Estimates for ideal, clean interfaces

Pnma PdSi(111) covered by P6₃/mmc Pt₂Si₃(0001) / ML-predicted r²SCAN+rVV10 / work per unit area to separate the interface into two free surfaces 2.5 J/m^2
I4/mmm K₂MgH₄(001) covered by P6/mmm LaGa₂(101̄2) / ML-predicted r²SCAN+rVV10 (remark: this method failed a lab check: work of separation) / work per unit area to separate the interface into two free surfaces 0.6 J/m^2
Sc(0001)/N-terminated ε-TaN-type TaN(112̄1) interface / ML-predicted r²SCAN+rVV10 (remark: this method has passed no lab check, and failed one on pairs that react) / reversible work per unit area to separate the interface into two free surfaces 4.47 J/m^2
P4/mmm NbRu(101) covered by Fd3̄m LiGa(100) / ML-predicted r²SCAN+rVV10 / work per unit area to separate the interface into two free surfaces 2.81 J/m^2